Provenance: each value below was estimated by a machine-learned model emulating the named method, and none was calculated or measured. Some random noise has been added.

For the binding energy Eb (isolated defects minus complex) for neutral pair from neutral constituents for a defect pair of a beryllium-for-aluminum substitution and interstitial sodium in wurtzite aluminium nitride (P6_3mc), the estimated HSE value is 5.6 eV.
For the solute segregation energy (energy with the dopant at its preferred interface site less that with it in the semiconductor) of a substitutional Ga atom at the junction of V3Ir and Ge (001) (remark: an idealized interface), estimated r²SCAN yields -0.8 eV.
Estimated r²SCAN best-site segregation energy (interface minus semiconductor interior) for the P_Ge substitutional defect at the boundary between Ge (111) and a film of YC2 (remark: an idealized interface): -1.6 eV.
Within the estimated HSE approximation, the pair binding energy (> 0 is attractive) for neutral defects for Br on O's site next to F on O's site in wurtzite BeO (P63mc) takes the value 0.2 eV.
[estimated HSE] The association energy (energy released on pairing) for neutral defects for a vacancy of N next to interstitial Zr in Si2N2O (Cmc21) is about 3.33 eV.
If estimated HSE is used for an extra Cu atom between lattice sites trapped by a vacant site bordered by two In in substitutional positions in germanium (remark: all defects neutral), the resulting stepwise interstitial binding energy is 2.51 eV.
System: V2C on Si (001) with a single Ga atom replacing Si at the interface (remark: an idealized interface); functional: estimated r²SCAN; segregation energy (best interface site versus semiconductor bulk, negative values favour pile-up): -0.8 eV.
We report the estimated HSE pairing energy (isolated neutral defects minus neutral pair, positive if bound) for F at a site normally held by S in the first coordination shell of the Nb adatom in 1L MoS2 as 2.5 eV.
Based on estimated r²SCAN, the solute segregation energy (energy with the dopant at its preferred interface site less that with it in the semiconductor) for one Au atom in an interstitial position at the junction of PdGe (MnP type) and Si (001) (remark: an idealized interface) is estimated at about -1.9 eV.
Density functional theory with estimated HSE puts the pairing energy for neutral pair from neutral constituents (isolated defects minus complex) for the P_F–Bᵢ complex in cubic CaF₂ (Fm3̄m, no. 225) at about 6.6 eV.
